Compound	Method	Remark	Electron barrier [eV]
interface between zirconium dodecaboride and SiGe(001)	ML-r2SCAN with HSE06 band edges	this method failed a lab check	0.59
interface between titanium aluminide and germanium(001)	ML-r2SCAN with HSE06 band edges	this method failed a lab check	0.43
interface between WRh3 and germanium(001)	ML-r2SCAN with HSE06 band edges	this method failed a lab check	0.62
interface between pentamagnesium digallide and boron arsenide (001)	ML-r2SCAN with HSE06 band edges	this method failed a lab check	1.20
interface between HfPd3 and silicon(001)	ML-r2SCAN with HSE06 band edges	this method failed a lab check	0.55
interface between dinickel boride and silicon(110)	ML-r2SCAN with HSE06 band edges	this method failed a lab check	0.53
interface between hafnium diboride and H-terminated diamond(001)	ML-r2SCAN with HSE06 band edges	this method failed a lab check	4.87
interface between NbRh and germanium(111)	ML-r2SCAN with HSE06 band edges	this method failed a lab check	0.57
PtGe on Ge(001)	ML-r2SCAN with HSE06 band edges	this method failed a lab check	0.71
interface between calcium disilicide and AlGaSb2(001)	ML-r2SCAN with HSE06 band edges	this method failed a lab check	0.26
interface between IrGa and InAlAs2(110)	ML-r2SCAN with HSE06 band edges	this method failed a lab check	0.51
interface between Rh3Te2 and 6H-SiC(0001)	ML-r2SCAN with HSE06 band edges	this method failed a lab check	1.10
interface between Hf5Ga3 and indium arsenide (110)	ML-r2SCAN with HSE06 band edges	this method failed a lab check	-0.50
Ta on ZnO(0001)	ML-r2SCAN with HSE06 band edges	this method failed a lab check	-0.52
interface between Pt5Ga3 and O-terminated diamond(001)	ML-r2SCAN with HSE06 band edges	this method failed a lab check	3.03
interface between Hf2Ga3 and 3C-SiC(001)	ML-r2SCAN with HSE06 band edges	this method failed a lab check	0.47
interface between WIr3 and AlGaSb2(110)	ML-r2SCAN with HSE06 band edges	this method failed a lab check	0.39
interface between TiPt8 and aluminum nitride (000-1)	ML-r2SCAN with HSE06 band edges	this method failed a lab check	2.63
interface between Sc3CoC4 and SiGe(110)	ML-r2SCAN with HSE06 band edges	this method failed a lab check	0.59
interface between LaRu2 and diamond(110)	ML-r2SCAN with HSE06 band edges	this method failed a lab check	4.07
Zr3Si2 on AlN(10-10)	ML-r2SCAN with HSE06 band edges	this method failed a lab check	2.40
interface between VRh3 and 6H-SiC(0001)	ML-r2SCAN with HSE06 band edges	this method failed a lab check	1.55
interface between Sc5Si3 and 6H-SiC(000-1)	ML-r2SCAN with HSE06 band edges	this method failed a lab check	0.94
interface between VNi3 and zinc selenide (110)	ML-r2SCAN with HSE06 band edges	this method failed a lab check	0.76
Ca5Ge3 on SiGe(110)	ML-r2SCAN with HSE06 band edges	this method failed a lab check	0.75
interface between rhodium monoarsenide and aluminum nitride (0001)	ML-r2SCAN with HSE06 band edges	this method failed a lab check	2.35
ZrNi2Ga on H-terminated diamond(110)	ML-r2SCAN with HSE06 band edges	this method failed a lab check	4.85
interface between dimolybdenum nitride and gallium nitride (000-1)	ML-r2SCAN with HSE06 band edges	this method failed a lab check	1.37
interface between YPt3 and diamond(001)	ML-r2SCAN with HSE06 band edges	this method failed a lab check	4.40
interface between niobium diboride and aluminum nitride (0001)	ML-r2SCAN with HSE06 band edges	this method failed a lab check	2.88
interface between tantalum digermanide and InAlP2(001)	ML-r2SCAN with HSE06 band edges	this method failed a lab check	1.12
interface between BeAu and germanium(111)	ML-r2SCAN with HSE06 band edges	this method failed a lab check	0.71